Approximate values from a learned model.

When ML WSSe (S side down) contacted by IrO₂(110) is calculated with ML-r2SCAN+rVV10 with HSE06 band edges (remark: this method failed a lab check), the n-SBH is 1.41 eV.
When the InAsSb (Sb content 6.25%)–Hg₀.₃₁₂₅Zn₀.₆₈₇₅S₀.₆₈₇₅Se₀.₃₁₂₅ heterointerface on a (001) InP substrate is calculated with ML-HSE06+SOC (remark: this method failed a lab check), the VBO (first layer − the second layer) is 0.93 eV.
We ran ML-r2SCAN meta-GGA on the Cu₄SnTe₄(1 0 0) surface (space group C2/m) and found that its workfunction is 4.77 eV.
We ran ML-r2SCAN+rVV10 on non-crystalline Ta–Ga–Se–S (47 at.% Ta, 10 at.% Ga, 9 at.% Se and 34 at.% S) (remark: a learned potential made the glass) and found that its formation energy is -0.65 eV/atom.
When the Ba₃In₉Sn₂(0 0 1) surface (space group Immm) is calculated with ML-r2SCAN meta-GGA, the surface energy is 0.49 J/m^2.
When interstitial O in YBi₃Mo₂O₁₂ (space group C2/c) is calculated with ML-r2SCAN with HSE06 band edges (remark: further charges may be stable), the (0/+) donor level above the valence band is 1.02 eV.
When substitutional P on the N site in Sr₂CaBN₃ (space group P4/mmm) is calculated with ML-r2SCAN with HSE06 band edges (remark: further charges may be stable), the (0/+) donor level above the valence band is 0.06 eV.
When R-3m Ge4As2Te7(0001) on P4/nmm LaOF(101) is calculated with ML-r2SCAN+rVV10 with HSE06 band edges, the VBO (film − the substrate) is 2.33 eV.
We ran ML-r2SCAN+U on the CaFe₂Sb₂(VO₄)₆(213̄4) surface (space group R3̄) (from the bulk band edges) and found that its ionization potential (IP) is 8.77 eV.
When a FeP₂(101) [Pnnm]/GaP(111)B [F4̄3m] stack, lattice match 2 is calculated with ML-r2SCAN+rVV10 (remark: this method failed a lab check), the work of separation (WoS) is 2.21 J/m^2.
We ran ML-G0W0 with spin-orbit coupling on LiCd₂InS₄ (space group I4̄2m) and found that its estimated E_gap is 3.07 eV.
When Ni2Ga3W (space group Fd-3m) is calculated with ML-r2SCAN meta-GGA, the mean linear CTE at 300 K is 10.8 10⁻⁶/K.